Predictions of a model fitted to DFT.

With ML-r2SCAN+rVV10, we obtain for SrGa2Se2S2 (Cccm, no. 66) an average linear thermal expansion coefficient at 300 K of 12.8 10⁻⁶/K.
Calculations on Ba3Ge4O (I4/mcm, no. 140) with ML-r²SCAN yield a r2SCAN high-frequency relative permittivity of 11.2.
With ML-r²SCAN, we obtain for a (112) slab of GeZn3Mg3 (P4/mmm, no. 123) a work function of 3.90 eV.
Calculations on β-Al1.25In0.25Ga0.5O3/β-AlIn0.25Ga0.75O3, (010) orientation, at the in-plane lattice constant of β-In0.25Ga1.75O3 with an ML model of a dielectric-dependent hybrid + SOC (remark: this method failed a lab check) yield a band offset VBM(β-Al1.25In0.25Ga0.5O3) − VBM(β-AlIn0.25Ga0.75O3) of -0.06 eV.